Machine-learning estimates for materials that may not exist (not calculations)

At the ML-r²SCAN+rVV10 with HSE06 band edges level, Fd-3m ZnGa2O4(100) deposited on Pnma SrZnO2(100) shows a valence offset (film less substrate) of -1.81 eV.

According to ML-r²SCAN+rVV10 with HSE06 band edges, R-3 CaSnO3(10-14) deposited on Fm-3m LiF(100), fit 2 has a valence offset (film less substrate) of 2.37 eV.